At the ML-r2SCAN+rVV10 level, LuTeBr (Pmmn) shows a me* of 0.7 mₑ.
According to ML-r2SCAN+rVV10, Li3CrO3 (P21/m) has a me* of 4 mₑ.
According to ML-r²SCAN, LiScMnS3 (Pnma) has a me* of 1.4 mₑ.
At the ML-r2SCAN+U level, CuMgV2O6 (Pca21) shows a me* of 4 mₑ.
According to ML-r2SCAN+U+rVV10, Sr2CdCo2Br4Cl6 (P-1) has a me* of 30 mₑ.
According to ML-r²SCAN, BiAsIr2S6 (Imm2) has a me* of 0.6 mₑ.
At the ML-r2SCAN+rVV10 level, Cu2MnSnTe2Se2 (C2) shows a me* of 0.13 mₑ.
At the ML-r²SCAN level, La4As2O4Se5 (P1) shows a me* of 1.2 mₑ.
According to ML-r2SCAN+rVV10, RbKCs2I4 (P2/m) has a me* of 0.4 mₑ.
At the ML-r2SCAN+rVV10 level, Na3SbO (Pnnm) shows a me* of 0.4 mₑ.
According to ML-r2SCAN+U+rVV10, Ti2O2BrCl (Pmm2) has a me* of 2.3 mₑ.
According to ML-r²SCAN, Sr5Nb2O9Cl2 (P63/mmc) has a me* of 1.4 mₑ.
At the ML-r²SCAN level, SrBS3 (P-1) shows a me* of 1.3 mₑ.
At the ML-r2SCAN+rVV10 level, Li2In2Sn2TeI12 (R3m) shows a me* of 0.6 mₑ.
At the ML-r²SCAN level, NaAg2InCl6 (R3) shows a me* of 0.4 mₑ.
According to ML-r2SCAN+rVV10, Rb2CsScBr6 (Fm-3m) has a me* of 5 mₑ.
According to ML-r2SCAN+rVV10, C5H13Cl3N2Zn (P21) has a me* of 1.4 mₑ.
According to ML-r2SCAN+U, VIn6Ni3O14 (P4/mcc) has a me* of 0.7 mₑ.
According to ML-r2SCAN+rVV10, Cs2InBr3F2 (P4/mmm) has a me* of 0.5 mₑ.
At the ML-r2SCAN+rVV10 level, TlInP2S6 (P6322) shows a me* of 1.1 mₑ.
According to ML-r2SCAN+rVV10, KRbNd2Se4 (P2/c) has a me* of 0.6 mₑ.
At the ML-r²SCAN level, K4Sn4TeSe8 (C2/c) shows a me* of 0.8 mₑ.
At the ML-r²SCAN level, distrontium titanate (R-3) shows a me* of 0.7 mₑ.
According to ML-r²SCAN, CsBaBiO4 (I4mm) has a me* of 0.5 mₑ.
At the ML-r²SCAN level, Li6NClBr2 (C2/m) shows a me* of 0.4 mₑ.
According to ML-r2SCAN+rVV10, TaBSbF11 (Cmcm) has a me* of 12 mₑ.
According to ML-r²SCAN, CsAgTiF6 (P312) has a me* of 29 mₑ.
According to ML-r2SCAN+rVV10, NaCaBr3 (C2/m) has a me* of 0.4 mₑ.
At the ML-r2SCAN+U level, Mg2CoWO6 (P21/c) shows a me* of 3 mₑ.
According to ML-r2SCAN+rVV10, O3H5N5 (P21/c) has a me* of 8 mₑ.
According to ML-r2SCAN+rVV10, Cs2GeI2Br2 (I4/mmm) has a me* of 0.27 mₑ.
At the ML-r²SCAN level, ZrNbSi3AgO11 (P21/c) shows a me* of 10 mₑ.